Predictions of a model fitted to DFT:

crystal	functional	remark	unrelaxed W$_{ad}$ [J/m^2]
TcSi on a-Al$_2$O$_3$	ML-DFT-r2SCAN	a learned potential made the glass	1.11
CoSi on amorphous HfSiO4	ML-DFT-r2SCAN	a learned potential made the glass	0.67
crystalline WN on a-HfSiO$_4$	ML-DFT-r2SCAN	a learned potential made the glass	1.38
VTa on a-HfSiO$_4$	ML-DFT-r2SCAN	a learned potential made the glass	2.41
crystalline Ti$_3$NbN$_4$ on a-SiO$_2$	ML-DFT-r2SCAN	a learned potential made the glass	0.77
CuCd on a-HfO$_2$	ML-DFT-r2SCAN	a learned potential made the glass	0.61
Zr$_3$Ru on a-SiO$_2$	ML-DFT-r2SCAN	a learned potential made the glass	2.78
Nb$_3$Sb on a-ZrO$_2$	ML-DFT-r2SCAN	a learned potential made the glass	1.31
largely disordered AuZr on a-ZrO$_2$	ML-DFT-r2SCAN	a learned potential made the glass	3.88
crystalline ReHfN2 on amorphous ZrO2	ML-DFT-r2SCAN	a learned potential made the glass	1.75
largely disordered CoAg on a-HfO$_2$, with 7 interfacial O atoms per nm²	ML-DFT-r2SCAN	a learned potential made the glass	2.70
crystalline Mo$_3$ZrN$_4$ on a-ZrO$_2$, with 4.5 interfacial O atoms per nm²	ML-DFT-r2SCAN	a learned potential made the glass	4.39
largely disordered ReY on a-HfO$_2$, with 2 interfacial O atoms per nm²	ML-DFT-r2SCAN	a learned potential made the glass	4.18
Fe$_3$Pt on a-Al$_2$O$_3$	ML-DFT-r2SCAN	a learned potential made the glass	1.69
largely disordered Zr$_3$V on a-HfO$_2$	ML-DFT-r2SCAN	a learned potential made the glass	4.10
crystalline Nb$_3$Ti on a-HfO$_2$	ML-DFT-r2SCAN	a learned potential made the glass	3.32